Estimates for ideal, clean interfaces

crystal & method & remark & work of separation [J/m²] \\
\hline
TiRu(110) [Pm-3m]/gallium oxide (100) [C2/m] & ML-r2SCAN+rVV10 & this method failed a lab check: work of separation & 1.85 \\
tantalum carbide (100) [Fm-3m]/nickel carbide (10-14) [R-3c] & ML-r2SCAN+rVV10 & - & 3.47 \\
ThNi2(0001) [P6/mmm]/lanthanum(0001) [P63/mmc] & ML-r2SCAN+rVV10 & - & 3.35 \\
Pd3Te2(010) [Cmcm]/thorium monotelluride (111) [Pm-3m] & ML-r2SCAN+rVV10 & - & 2.95 \\
P42/nmc ZrO2(100) on Fm-3m Ar(100) & ML-r2SCAN+rVV10 & - & 0.17 \\
cobalt disilicide (111) [Fm-3m]/trinickel silicide (111) [Pm-3m] & ML-r2SCAN+rVV10 & - & 3.52 \\
lanthanum(111) [Fm-3m]/TiRu(100) [Pm-3m] & ML-r2SCAN+rVV10 & - & 4.12 \\
iridium(001)/yttrium orthoaluminate (100) interface & ML-r2SCAN+rVV10 & this method failed a lab check: a work of adhesion's change between two substrates & 1.57 \\
zirconium(10-10) [P63/mmc]/scandium monogermanide (111) [Cmcm] & ML-r2SCAN+rVV10 & - & 2.92 \\
tin(110) [I41/amd]/strontium orthotitanate (110) [I4/mmm] & ML-r2SCAN+rVV10 & this method failed a lab check: work of separation & 0.63 \\
Fm-3m Rh(110) on P6/mmm BaAg5(11-21) & ML-r2SCAN+rVV10 & - & 2.89 \\
thorium mononitride (100) [Fm-3m]/magnesium germanium arsenide (100) [I-42d] & ML-r2SCAN+rVV10 & this method failed a lab check: work of separation & 1.82 \\
osmium(10-11) [P63/mmc]/tantalum(110) [Im-3m] & ML-r2SCAN+rVV10 & - & 6.84 \\
nickel(001)/Mo-terminated strontium molybdate(IV) (001) interface & ML-r2SCAN+rVV10 & this method has passed no lab check, and failed one on pairs that react & 2.75 \\
Pt3Ge(211) [I4/mcm]/TiRu(100) [Pm-3m] & ML-r2SCAN+rVV10 & - & 5.17 \\
molybdenum ditelluride (001) [P21/m]/Mo3B2(100) [P4/mbm] & ML-r2SCAN+rVV10 & - & 1.92 \\
ruthenium(0001) [P63/mmc]/PtAl(111) [P213] & ML-r2SCAN+rVV10 & - & 3.84 \\
technetium(10-11) [P63/mmc]/copper(110) [Fm-3m] & ML-r2SCAN+rVV10 & - & 3.93 \\
thorium monophosphide (100) [Fm-3m]/copper disulfide (100) [Pa-3] & ML-r2SCAN+rVV10 & - & 1.89 \\
R-3c Ni3C(10-14) on P42/mnm CoF2(100) & ML-r2SCAN+rVV10 & this method failed a lab check: work of separation & 0.94 \\
tin selenide (100) [Pnma]/copper aluminum disulfide (101) [I-42d] & ML-r2SCAN+rVV10 & - & 0.4 \\
ruthenium(0001)/TiO2-terminated barium titanate (001) interface & ML-r2SCAN+rVV10 & this method failed a lab check: a work of adhesion's change between two substrates & 2.25 \\
NbRh3(110) [Pm-3m]/boron arsenide (110) [F-43m] & ML-r2SCAN+rVV10 & this method failed a lab check: work of separation & 3.43 \\
YZn(100) [Pm-3m]/SmRh(111) [Pm-3m] & ML-r2SCAN+rVV10 & - & 3.32 \\